formula  symmetry  method  result
tetragonal AgRbGa₂S₄  I-4  ML-DFT-r2SCAN  longitudinal d_max 4.8 pC/N
tetragonal Sr₄Ga₆Cu₄Ag₄PdRh  P-4m2  ML-DFT-r2SCAN  largest principal plasma frequency 5.51 eV
Al2(SeO4)3  R-3  ML-DFT-r2SCAN  non-SOC r2SCAN band gap 4.41 eV
monoclinic Ca₄O(SeO₃)Se₂  Pm  ML-DFT-r2SCAN  elastic constant C12 42 GPa
rhombohedral Hf₃Zr₃Cu₂F₄  R3m  ML-DFT-r2SCAN  characteristic Debye temperature Θ 309 K
monoclinic CaReAg₇W₃N₅  Cm  ML-DFT-r2SCAN  bulk/shear modulus ratio 2.79
monoclinic CsNbWBr₆Cl₆  C2/c  ML-DFT-r2SCAN  non-SOC r2SCAN band gap 1.26 eV
cubic Cu₃NbSe₄ (110)/hexagonal ZnO (0001)A interface  -  ML-r2SCAN+rVV10 with HSE06 band edges  conduction-band offset (Cu₃NbSe₄ minus ZnO) 0.84 eV
NbCrPd2  P4/mmm  ML-DFT-r2SCAN  E_form (SOC) -0.15 eV per atom
trigonal SrZn₂As₂ (10-11)/rhombohedral AlF₃ (01-12) interface  -  ML-r2SCAN+rVV10  interface dipole -0.71 eV
orthorhombic Sr₂Zn₈In₃Sn₃  Fmm2  ML-DFT-r2SCAN  perceptual lightness L* 87.1
hexagonal Ba₅Ga₅Si  P-6m2  ML-DFT-r2SCAN  unscreened plasma energy (minimum over polarisation directions) 2.07 eV
monoclinic AuTaPd₄  C2/m  ML-DFT-r2SCAN  solar absorptance of an opaque sample 40.6 %
Na10Mo2W3O20  P-3  ML-r2SCAN shifted to the HSE06 gap  estimated E_onset − E_g 0.043 eV
Ta3Al7Hg14Ge21Mo5  Pmmm  ML-DFT-r2SCAN  DOS at the Fermi level 0.260 per eV per atom
orthorhombic Ga₈Si₄Se₁₅S₅  Cmm2  ML-r2SCAN+rVV10 shifted to the HSE06 gap  static electronic birefringence 0.045
rhombohedral MnTi(VO₄)₂  R3  ML-r2SCAN+U  effective hole mass parallel to the ab plane 7.3 m₀
tetragonal AgLiIn₂S₄  I-4  ML-DFT-HSE06  index of refraction (n) 2.27
monoclinic Dy₂Tm₃Ge₄  P2₁/c  ML-DFT-r2SCAN  reflectivity at 450 nm 42.5 %
orthorhombic Zr₂Au₂Cu  Immm  ML-DFT-r2SCAN  optical dielectric constant (real part, 633 nm) -4.9
tetragonal ScGe₃  I4/mmm  ML-DFT-r2SCAN  interband contribution to ε_2 at 3 eV 18.6
tetragonal SnMgMn₂Te₄  P-42m  ML-r2SCAN+rVV10  energy of the lowest non-ferromagnetic order relative to the ferromagnetic state -108 meV per magnetic atom
orthorhombic Sr₂Ir₂HfGa  Ibam  ML-DFT-r2SCAN  interband contribution to ε_2 at 1.5 eV 19.5
Ca2Ag2In3  C2/m  ML-DFT-r2SCAN  square root of the mean-square Fermi velocity 7.15 ×10⁵ m/s